Properties predicted by machine learning for materials that may not exist (not simulated directly).

monoclinic Sr₃PtAg₂ [P2/m, #10] by ML-DFT (r2SCAN) → plasma energy 3.81 eV
Sc5As2P2 [Cmce] by ML-DFT (r2SCAN) → plasma energy 1.99 eV
monoclinic HfCuAu₄ [C2/m, #12] by ML-DFT (r2SCAN) → plasma energy 4.93 eV
orthorhombic TiV₂Si₆ [C222, #21] by ML-DFT (r2SCAN) → plasma energy 3.39 eV
tetragonal Y₂WPd [P4/mmm, #123] by ML-DFT (r2SCAN) → plasma energy 4.40 eV
Ba2PtBi6 [P-3m1] by ML-DFT (r2SCAN) → plasma energy 3.70 eV
rhombohedral Sc₄In₂CuGa [R-3m, #166] by ML-DFT (r2SCAN) → plasma energy 3.04 eV
CaCu3P2 [C2/m] by ML-DFT (r2SCAN) → plasma energy 2.81 eV
hexagonal AlTa₂CS₂ [P6₃/mmc, #194] by ML-r2SCAN+rVV10 → plasma energy 3.91 eV
cubic Ni₄InSe₈ [F-43m, #216] by ML-DFT (r2SCAN) → plasma energy 2.13 eV
monoclinic Hf₂TiBeCu₂Ge₆ [C2/m, #12] by an ML model of the bands' velocities (r2SCAN, with PBEsol's spin-orbit correction) → r2SCAN plasma frequency 3.34 eV
rhombohedral Ca₂Pd₃In [R-3m, #166] by ML-r2SCAN, from the Fermi surface → mean intraband plasma frequency 4.51 eV
cubic YScZn₂ [Fm-3m, #225] by ML-DFT (r2SCAN) → plasma energy 4.18 eV
orthorhombic ScNiRhLa [Pca2₁, #29] by ML-DFT (r2SCAN) → plasma energy 3.33 eV
tetragonal NiPt₂Zn [I4/mmm, #139] by ML-DFT (r2SCAN) → plasma energy 5.80 eV
triclinic Ca₂CoRhO₆ [P-1, #2] by ML-DFT (r2SCAN) → plasma energy 1.44 eV
monoclinic Y₃Zn₄In₂ [C2/m, #12] by ML-DFT (r2SCAN) → plasma energy 3.90 eV
Rb3Y12TaTe11 [P42/nnm] by ML-r2SCAN+rVV10 → plasma energy 2.20 eV
orthorhombic Y₇V₃₅Co₂₄W [Imm2, #44] by ML-DFT (r2SCAN) → plasma energy 1.53 eV
monoclinic Hf₃Cu₂In₄ [C2/m, #12] by ML-DFT (r2SCAN) → plasma energy 3.35 eV
tetragonal VFe₂Co [P4/mmm, #123] by ML-DFT (r2SCAN) → plasma energy 4.75 eV
orthorhombic Ag₂Ga₇ [Cmcm, #63] by ML-DFT (r2SCAN) → plasma energy 6.34 eV
monoclinic Hf₄IrSi [C2/c, #15] by ML-DFT (r2SCAN) → plasma energy 2.51 eV
tetragonal Ba₂Sr₃Cu₂Mn₂O₁₂ [I4/mmm, #139] by ML-r2SCAN+U → plasma energy 2.07 eV